# Learned estimates of DFT results (not calculations)

BiYSr₂Se₅ (space group P1̄); ML-HSEsol; estimated band gap: 2.18 eV
TiCu₂S₄ (space group Imma), (211) surface; ML-r2SCAN; surface energy: 0.46 J/m2
FeVO4·H2O (space group P-1), (1-10) surface, from the bulk band edges; ML-HSE06; ionization potential: 8.36 eV
tantalum (space group P6₃/mmc), dilute Al impurity; ML-r2SCAN; heat of solution from its element: -0.62 eV
IrCr₃C (space group Cmcm); ML-r2SCAN; shear modulus: 118 GPa
Cu₂HgSiS₄(010) [Pmn2₁] on Co(111) [Fm3̄m]; ML-r2SCAN+rVV10 (remark: this method failed a lab check); work of separation: 1.66 J/m²
ZrGa/Ga₂AsP(001) interface; ML-r2SCAN; interface energy: 0.03 J/m²
I41/amd YPO4(100) on P42/nmc ZrO2(001); ML-r2SCAN+rVV10 (remark: this method failed a lab check); work of separation: 1.45 J/m²
a-SiO₂/a-HfO₂ heterostructure with a ternary oxide interlayer of 50 cation% Cs and 50 cation% U; ML-r2SCAN (remark: a learned potential made the glass; this method failed a lab check; the HfO2 is largely crystalline); threshold shift: -0.859 V
TiSi₃TeSe₃F₃₂ (space group Pbam), (130) surface, from the bulk band edges; ML-r2SCAN; ionization potential: 9.92 eV
SnNCl bilayer; ML-r2SCAN+rVV10 (remark: this method failed a lab check); work of separation: 0.231 J/m²
amorphous AlSiTaOx (Al:Si:Ta = 51:30:19); ML-r2SCAN with HSE06's shift (remark: a learned potential made the glass; this method failed a lab check); estimated Tauc gap: 5.19 eV
ordered Hf₀.₂₅Ti₀.₇₅O₂ (space group P1̄), chromium atom occupying a hafnium lattice site, under the most favorable growth conditions for the defect; ML-r2SCAN with HSE06 band edges (remark: further charges may be stable); formation energy with Fermi level in mid gap: 1.05 eV
HgBeS2 (space group Pna21), interstitial Be, in the growth that favours it most; ML-r2SCAN with HSE06 band edges (remark: further charges may be stable); formation energy with Fermi level in mid gap: 1.94 eV
pyrochlore Ho₂Pb₂O₇; ML-r2SCAN (remark: 4f levels left out); estimated band gap: 1.42 eV
LaLuO₃(111) [Pnma] with a SnSe(100) [Pnma] overlayer; ML-r2SCAN+rVV10 with HSE06 band edges; valence offset (film less substrate): 2.35 eV
antimony(III) telluride (space group C2/m), interstitial oxygen; an ML model of the study of a defect (r2SCAN+rVV10, against HSE06's band edges) (remark: further charges may be stable); defect's formation energy in mid-gap, under the growth that favours it: 1.06 eV
Pa-3 ZnSe2(100) on P42/nmc ZrO2(100); ML-r2SCAN+rVV10 (remark: this method failed a lab check); work of separation: 0.70 J/m²
TaTe₂Cl₂ bilayer; ML-r2SCAN+rVV10 (remark: this method failed a lab check); work of separation: 0.250 J/m²
amorphous Y93Zr7 oxynitride with 86% N; ML-r2SCAN with HSE06's shift (remark: a learned potential made the glass; this method failed a lab check); estimated Tauc gap: 2.66 eV
aluminum titanate (space group Cmcm), (041) surface; ML-r2SCAN+rVV10; surface energy: 1.25 J/m2
ZrO₂(110) [Fm3̄m] with a NaTmS₂(101̄4) [R3̄m] overlayer; ML-r2SCAN+rVV10 with HSE06 band edges (remark: 4f levels left out); valence offset (film less substrate): 1.75 eV
sulfur hexafluoride (space group P3̄m1); ML-DD-r2SCANH; estimated band gap: 11.26 eV
amorphous Sn–Sb–B–Te (29 at.% Sn, 20 at.% Sb, 35 at.% B and 16 at.% Te); ML-r2SCAN with HSE06's shift (remark: a learned potential made the glass; this method failed a lab check); estimated Tauc gap: 0.66 eV